Machine-learning estimates, not calculations

{"formula": "CuInSe2(110)/KZnF3(110) stack", "xc": "ML-predicted r²SCAN+rVV10", "interfacial work of separation [J m-2]": 0.76}
{"formula": "V2C(110)/TaP(103) stack", "xc": "ML-predicted r²SCAN+rVV10", "interfacial work of separation [J m-2]": 4.09}
{"formula": "Li(110) on Sr-ended SrSnO3(010) (orthorhombic perovskite structure)", "xc": "ML-predicted r²SCAN+rVV10", "remark": "this method failed a lab check: a work of adhesion's change between two substrates", "interfacial work of separation [J m-2]": 1.09}
{"formula": "V3Sb(100)/GaF3(10-14) stack", "xc": "ML-predicted r²SCAN+rVV10", "remark": "this method failed a lab check: work of separation", "interfacial work of separation [J m-2]": 1.87}